Machine-learning estimates, not calculations

formula	functional	work of separation (WoS) [J/m^2]
tetragonal MoO$_2$(101) on an YZn(111) substrate	ML-r2SCAN+rVV10	3